ML-r²SCAN gives Y$_{0.91}$Nb$_{0.05}$Ta$_{0.04}$O$_{1.59}$ glass (remark: a learned potential made the glass) a static k value of 19.
ML-r²SCAN predicts that La$_{0.56}$Ba$_{0.22}$Nb$_{0.22}$O$_{1.61}$ glass (remark: a learned potential made the glass) has a static k value of 22.
ML-r²SCAN predicts that Nb$_{0.56}$Mg$_{0.26}$Ta$_{0.18}$O$_{2.11}$ glass (remark: a learned potential made the glass) has a static k value of 19.
ML-r²SCAN predicts that Si$_{0.53}$B$_{0.32}$N$_{0.15}$ glass (mass density 2.320 g cm⁻³) (remark: a learned potential made the glass) has a static k value of 18.
ML-r²SCAN gives Ta$_{0.66}$Si$_{0.13}$Bi$_{0.12}$Zn$_{0.09}$O$_{2.18}$ glass (remark: a learned potential made the glass) a static k value of 17.
ML-r²SCAN gives As$_{18}$Se$_{30}$Si$_{21}$Te$_{31}$ glass (remark: a learned potential made the glass) a static k value of 10.
ML-r²SCAN predicts that amorphous Ba55Zr34Ta11 oxynitride with 47% N (remark: a learned potential made the glass) has a static k value of 18.
ML-r²SCAN predicts that Si$_{0.51}$B$_{0.32}$Zn$_{0.17}$O$_{1.67}$ glass (remark: a learned potential made the glass) has a static k value of 4.7.
ML-r²SCAN gives Ge$_{31}$In$_{20}$Se$_{19}$Te$_{30}$ glass (remark: a learned potential made the glass) a static k value of 27.
ML-r²SCAN predicts that Bi$_{0.51}$Pb$_{0.35}$W$_{0.14}$O$_{1.535}$ glass (remark: a learned potential made the glass) has a static k value of 23.
ML-r²SCAN gives Si$_{0.59}$Ge$_{0.24}$P$_{0.17}$O$_{2.085}$ glass (remark: a learned potential made the glass) a static k value of 4.4.
ML-r²SCAN gives amorphous Ni69P18Ti9Zr4 oxide (remark: a learned potential made the glass) a static k value of 11.
ML-r²SCAN predicts that amorphous Sr64Si36 oxide (remark: a learned potential made the glass) has a static k value of 11.
ML-r²SCAN predicts that Zr$_{0.61}$Hf$_{0.29}$B$_{0.1}$O$_{1.95}$ glass (remark: a learned potential made the glass) has a static k value of 21.
ML-r²SCAN gives Ta$_{0.55}$Bi$_{0.25}$Ti$_{0.1}$Zr$_{0.1}$O$_{2.15}$ glass (remark: a learned potential made the glass) a static k value of 23.
ML-r²SCAN gives amorphous Ga24Mg22Te54 (remark: a learned potential made the glass) a static k value of 14.